Surrogate-model predictions

ML-estimated r2SCAN+rVV10 gives Pm-3m Pd3Sn(110) on Fm-3m AgCl(100) (remark: this method failed a lab check: work of separation) an interface separation energy of 1.6 J/m².

ML-estimated r2SCAN+rVV10 gives Pnma TiB(001) on Fm-3m Co(111) an interface separation energy of 4.6 J/m².

ML-estimated r2SCAN+rVV10 gives the rhodium(110)/LaRh2(110) interface an interface separation energy of 4.7 J/m².

ML-estimated r2SCAN+rVV10 predicts that the niobium phosphide (101)/YAg(111) interface has an interface separation energy of 3.1 J/m².